At the ML-r²SCAN level, La2NiTe2S4 (space group Amm2) shows a compression modulus of 56 GPa.